Neural-network predictions for possibly hypothetical materials (not first-principles results):

ML-hybrid DFT (HSE06) run on K2YSbSe4 (R-3m, #166) finished: predicted band gap = 1.85 eV
ML-hybrid DFT (HSE06) run on Rb3NaCr2O8 (C2/c, #15) finished: predicted band gap = 4.48 eV
ML-hybrid DFT (HSE06) run on Rb4ZnP2 (R-3m) finished: predicted band gap = 1.46 eV
ML-hybrid DFT (HSE06) run on CaY2GeO6 (P21/c) finished: predicted band gap = 6.16 eV
ML-PBE0 run on Ca2Ga2O2S3 (P-3m1) finished: predicted band gap = 3.45 eV
ML-hybrid DFT (HSE06) run on Si3Ni4Sn3Pt2 (P4/mmm) finished: predicted band gap = 0.00 eV
ML-HSE06+D3 run on ZnCd2Te3 (Cc) finished: predicted band gap = 1.77 eV
ML-hybrid DFT (HSE06) run on La6Se5S (C2/m) finished: predicted band gap = 0.00 eV
ML-hybrid DFT (HSE06) run on Y3ReAt3I3Cl6 (C2/c, #15) finished: predicted band gap = 1.66 eV
ML-hybrid DFT (HSE06) run on TeIrAu (P213) finished: predicted band gap = 0.00 eV
ML-hybrid DFT (HSE06) run on BeNi7C32O32 (R3) finished: predicted band gap = 2.43 eV
ML-hybrid DFT (HSE06) run on TbSBi (F-43m, #216) (remark: 4f levels left out) finished: predicted band gap = 0.00 eV